Machine-learning estimates for known or invented materials (not first-principles results)

B2O3 [P21/c] (at 300 K) was studied in ML-r2SCAN+rVV10, where its CV equals 1.96 MJ/(m³ K).
Li2 O11 Ta4 [R3̄c, #167] (at 300 kelvin) was studied in ML-r2SCAN, where its CV equals 2.71 MJ/(m³ K).
Bi1 I10 O30 Pr1 Rb4 [C2, #5] (at 300 kelvin) was studied in ML-r2SCAN, where its CV equals 1.88 MJ/(m³ K).
As2 F12 Ni1 [Pm3̄m, #221] (at 300 kelvin) was studied in ML-r2SCAN+rVV10, where its CV equals 2.58 MJ/(m³ K).
Within ML-r2SCAN+U, Cu3 Ge1 La4 O12 [P1̄, #2] (at 300 kelvin) is found to have a CV of 2.82 MJ/(m³ K).
Within ML-r2SCAN+U, Co1 F6 Mg1 [R3̄, #148] (at 300 kelvin) is found to have a CV of 2.92 MJ/(m³ K).
Within ML-r2SCAN, BeGa4S7 [C2] (at 300 K) is found to have a CV of 1.74 MJ/(m³ K).
Within ML-r2SCAN, Ba2 Ca1 O6 Te1 [C2/m, #12] (at 300 kelvin) is found to have a CV of 2.24 MJ/(m³ K).